{"formula": "KNaCrO4", "sg": "No. 148", "xc": "ML-r2SCAN", "predicted band-gap energy [eV]": 3.41}
{"formula": "Cs2U3Te4O18", "sg": "No. 2", "case": "(100) surface", "xc": "an ML model of the study of adsorption in HSE06+D4 (starting from r2SCAN's structures)", "E_ads of CO (HSE06+D4) [eV]": -0.16}
{"formula": "Mg12Cd2Ca4Ni3O21", "sg": "No. 8", "xc": "ML-r2SCAN+U", "heat of formation [eV/atom]": -2.62}
{"formula": "PbNb3S6", "sg": "No. 193", "xc": "ML-r2SCAN", "bulk modulus B [GPa]": 68}